Estimates, from a fitted model

For each compound: ML-estimated highest zone-centre phonon frequency [cm⁻¹]; ML-estimated thermal conductivity λ [W/(m K)]; ML-estimated enthalpy of formation [eV/at.]
Tl2ReBr6, 231, 0.55, -0.73
SnSb2Se0.4Te3.6, 166, 0.63, -0.22
NiS1.82Se0.18, 457, 4.02, -0.42
Sr1.95Ba0.05Fe0.47Ru0.5Ir0.94O6, 713, 2.23, -2.09
GdAl3B4Se12 (space group R32, rhombohedral), 827, 1.42, -0.77
K3O7, 1218, 1.42, -0.90
SrMnH9, 2110, 2.17, -0.16
InCuAu, 183, 62, -0.11